Machine-learning estimates, not calculations

formula & functional & remark & ideal work of separation [J m-2] \\
\hline
cubic ScSe(100)/orthorhombic BaCu$_{2}$S$_{2}$(001) stack & ML-estimated r2SCAN+rVV10 & this method failed a lab check: work of separation & 1.08 \\
cubic NiAl(111)/cubic AlAs(111)A stack & ML-estimated r2SCAN+rVV10 & this method failed a lab check: work of separation & 2.56 \\
Cmce BaSiN2(010) on Pnma NaMgF3(001) & ML-estimated r2SCAN+rVV10 & - & 0.4 \\
P63mc MgTe(11-20) on R-3m RbNdO2(10-14) & ML-estimated r2SCAN+rVV10 & - & 0.71 \\
tetragonal Nb$_{5}$Si$_{3}$(101)/β-Co(110) stack & ML-estimated r2SCAN+rVV10 & - & 4.18 \\
α-Co$_{2}$Si(101)/CuAu-type NbIr(101) stack & ML-estimated r2SCAN+rVV10 & - & 4.71 \\
tetragonal CoPt(100)/rhombohedral Sb(01$\bar{1}$5) stack & ML-estimated r2SCAN+rVV10 & - & 2.55 \\
Pmmn Ag3Sn(100) on 4H SiC(10-10) & ML-estimated r2SCAN+rVV10 & this method failed a lab check: work of separation & 2.24 \\
orthorhombic PdSi(011)/cubic HfW$_{2}$(100) stack & ML-estimated r2SCAN+rVV10 & - & 4.61 \\
R-3m RbSmSe2(10-11) on Pnna BiTaO4(110) & ML-estimated r2SCAN+rVV10 & - & 0.76 \\
P6/mmm NbAu2(10-11) on Immm Nb3B4(101) & ML-estimated r2SCAN+rVV10 & - & 4.2 \\
Fm-3m HfB12(110) on Pm-3m YbHg(100) & ML-estimated r2SCAN+rVV10 & - & 3.32 \\
cubic NaF(100)/orthorhombic MgSiN$_{2}$(010) stack & ML-estimated r2SCAN+rVV10 & - & 0.6 \\
cubic NiAl(110)/SiO$_{2}$(100) [P4$_{1}$2$_{1}$2] stack & ML-estimated r2SCAN+rVV10 & this method failed a lab check: work of separation & 2.15 \\
body-centered cubic Nb(110)/tetragonal SnO(001) stack & ML-estimated r2SCAN+rVV10 & this method failed a lab check: work of separation & 1.47 \\
I41md NbAs(001) on Pm-3m YAg(110) & ML-estimated r2SCAN+rVV10 & - & 3.08 \\
Fm-3m Cu(111) on C2/m BaBiO3(111) & ML-estimated r2SCAN+rVV10 & this method failed a lab check: work of separation & 1.79 \\
B1 MgO(100)/orthorhombic SiS$_{2}$(110) stack & ML-estimated r2SCAN+rVV10 & - & 0.21 \\
cubic ZnTe(100)/cubic BaZrO$_{3}$(100) stack & ML-estimated r2SCAN+rVV10 & - & 1.04 \\
Hf(0001) on NiGe(210) & ML-estimated r2SCAN+rVV10 & this method has passed no lab check, and failed one on pairs that react & 3.41 \\
hexagonal MgB$_{2}$(0001)/monoclinic Pt$_{3}$Si(10$\bar{1}$) stack & ML-estimated r2SCAN+rVV10 & - & 3.19 \\
orthorhombic CuTe(001)/tetragonal CaMoO$_{4}$(101) stack & ML-estimated r2SCAN+rVV10 & this method failed a lab check: work of separation & 0.3 \\
cubic LaTe(100)/cubic TbNiSb(100) stack & ML-estimated r2SCAN+rVV10 & this method failed a lab check: work of separation & 1.64 \\
cubic SrMg(100)/cubic Laves phase YRh$_{2}$(100) stack & ML-estimated r2SCAN+rVV10 & - & 2.74 \\